Estimates, from a fitted model

# ML-estimated room-temperature thermal conductivity [W/mK]
NaGaSe2 = 1.62
Lu2Zn2SiO7 = 2.99
Ni0.41Os0.59 = 54
Li1.96K0.04Pt = 70
Dy2Mg17 = 31.8
CoAgSe2 = 4.44
NaYGe2O6 = 3.56
Ag3TeS4 = 0.404
cubic TmFeSb (#216) = 3.95
cubic Zr0.88Hf0.12CoSb (#216) = 12.6
La2NiP2 = 3.64
Sr2Mg3Be4As6 = 4.00
MgPbO3 = 6.4
Cd0.5Co0.5Te = 2.47
CeBSe2O = 1.88
Ba9Mn3Bi4O21 = 0.97
LiYb0.63Lu0.37F4 = 2.81
CaBrPbBiS3 = 0.67
orthorhombic Cu1.4Ca0.6Br2O (#70) = 1.97
Rb2BaSr5CoS8 = 1.03
K7Nb3F22 = 1.43
PrSbS2O = 1.71
trigonal TmZn2Sb2 (#164) = 7.4
ZrPbSe3 = 0.87